Rough figures, taken from calculations and perturbed at random.

The ideal work of separation obtained with approximate r2SCAN+rVV10 for tetragonal copper gallium sulfide (101) covered by hexagonal Pt2B(0001) (remark: this method failed a lab check: work of separation) is about 2.55 J m-2.
Going by approximate r2SCAN+rVV10, the ideal work of separation for Fm-3m CaTe(100) on Fm-3m PbSe(100) should be about 0.91 J m-2.
Based on approximate r2SCAN+rVV10, the ideal work of separation for cubic gadolinium oxide (110) covered by rhombohedral germanium telluride (11-20) is estimated at 0.83 J m-2.
We consider cubic ceria(111) covered by hexagonal nickel antimonide (0001) (remark: this method failed a lab check: work of separation), for which the approximate r2SCAN+rVV10 ideal work of separation is about 2.1 J m-2.
